# Predictions of a model fitted to DFT for known or invented materials (not simulated directly)

Q: What does ML-DFT-HSE06 give for Sr₄N₂S in Cc?
A: The predicted band-gap energy is 1.99 eV.

Task: estimate the ML-DFT-HSE06 result for Pu₃CeK₄Se₈ in R3̄m.
Answer: predicted band-gap energy 2.36 eV

Task: estimate the ML-DFT-HSE06 result for CaCo2TiO6 in C2.
Answer: predicted band-gap energy 3.69 eV

Task: estimate the ML-DFT-HSE06 result for YPr3O6 in C2 (remark: 4f levels left out).
Answer: predicted band-gap energy 5.18 eV